Estimates for ideal, clean interfaces

Q: What does surrogate r2SCAN+rVV10 give for NbAs (103) on an YB$_2$ (11$\bar{2}$0) substrate?
A: The work of separation per unit area is 2.1 J/m2.

Task: estimate the surrogate r2SCAN+rVV10 result for GaAs (110) on a CaTiO$_3$ (001) substrate.
Answer: work of separation per unit area 1.13 J/m2

Task: estimate the surrogate r2SCAN+rVV10 result for Au (110) on an InP (100) substrate (remark: this method failed a lab check: work of separation).
Answer: work of separation per unit area 2.13 J/m2

Task: estimate the surrogate r2SCAN+rVV10 result for cubic TaN (100) on a NbP (103) substrate.
Answer: work of separation per unit area 2.55 J/m2

Q: What does surrogate r2SCAN+rVV10 give for Ta$_3$AlC$_2$ (0001) on a Ti$_5$Al$_2$C$_3$ (0001) substrate?
A: The work of separation per unit area is 5.38 J/m2.

Q: What does surrogate r2SCAN+rVV10 give for Pm-3m Sc3InN(100) on I-42m Cu2CdSiTe4(001) (remark: this method failed a lab check: work of separation)?
A: The work of separation per unit area is 2.41 J/m2.

Task: estimate the surrogate r2SCAN+rVV10 result for ThSe$_2$ (101) on an AlO$_2$H (100) substrate.
Answer: work of separation per unit area 0.45 J/m2

Task: estimate the surrogate r2SCAN+rVV10 result for Cd$_2$GeAs$_4$ (100) on a KErTe$_2$ (0001) substrate.
Answer: work of separation per unit area 0.33 J/m2

Task: estimate the surrogate r2SCAN+rVV10 result for zinc-blende BN (100) on a PrScO$_3$ (101) substrate.
Answer: work of separation per unit area 2.89 J/m2

Q: What does surrogate r2SCAN+rVV10 give for SrPd$_5$ (10$\bar{1}$0) on a Bi$_2$GeTe$_4$ (0001) substrate (remark: this method failed a lab check: work of separation)?
A: The work of separation per unit area is 1.64 J/m2.

Q: What does surrogate r2SCAN+rVV10 give for rhombohedral RbHoO₂(0001)/cubic K₂PtCl₆(111)?
A: The work of separation per unit area is 0.5 J/m2.

Q: What does surrogate r2SCAN+rVV10 give for TbMg (110) on a Na$_2$HgO$_2$ (110) substrate (remark: this method failed a lab check: work of separation)?
A: The work of separation per unit area is 2.28 J/m2.

Task: estimate the surrogate r2SCAN+rVV10 result for Im-3m Nb(111) on Fd-3m Ge(110) (remark: this method failed a lab check: work of separation).
Answer: work of separation per unit area 3.79 J/m2

Q: What does surrogate r2SCAN+rVV10 give for Nb$_2$AlC (0001) on a Sr$_2$B$_2$O$_5$ (001) substrate (remark: this method failed a lab check: work of separation)?
A: The work of separation per unit area is 1.34 J/m2.

Q: What does surrogate r2SCAN+rVV10 give for IrSi (101) on a FeSn (20$\bar{2}$1) substrate?
A: The work of separation per unit area is 2.42 J/m2.

Task: estimate the surrogate r2SCAN+rVV10 result for IrGe (011) on an Ag$_2$F (10$\bar{1}$0) substrate.
Answer: work of separation per unit area 2.09 J/m2